Estimates, from a fitted model

compound | ML-estimated band gap [eV]
Co₀.₁₁Hg₀.₈₉Cl₂: 3.55
Zn₀.₂₅Ba₀.₇₅Se (F4̄3m): 2.80
Cd₂SiS₄: 3.09
SbH₆C₂SeBr₃ (Pnma): 2.50
Yb₂ZnSe₄: 1.82
AgBi(AsSe₃)₂ (P3̄1c): 1.03
Y₂TiZnO₆: 3.58
Er₃InCoS₇: 1.41
Ba₀.₈Ca₀.₂Se: 3.27
Na₂B₁₂Pd₂O₂₁: 2.49
K₃Al₃Ge₇Se₂₀: 2.40
LaCrO₂.₈₅S₀.₁₅: 2.59
SrCuAs₀.₂Sb₀.₈: 0.91
YTlTe3: 0.59
Fe₂SI₂O₁₁: 2.34
Nb₂CuPS₁₀: 1.49
Hg₃AsSe₄Cl (P6₃mc): 2.15
Mn₀.₂₃Zn₀.₇₇SiN₂ (Pna2₁): 3.96
Cu1.32Al0.9Se1.68: 2.43
Ba₀.₅₁Sr₁.₄₉ZnWO₆ (I4/m): 3.63
Rb₂Mo₂Se₂O₁₁: 3.29
Cu0.65Ga0.62Ge0.077S2Sn0.308: 1.73
Sr₂Se₅SbAs: 1.31
O2NSe2Cl3: 3.30
Cu₀.₉₅Mn₀.₀₅WO₄: 2.31
MgSn₀.₀₃Ti₀.₉₇O₃: 4.13
SiAg₂HgS₄: 2.20
Al0.9In0.1N: 4.96
V₆FeCu₂O₁₈: 1.50
Cd0.97Zn0.03Te: 1.52
Ag2SbN6: 2.81
SrCeCuTe3: 1.26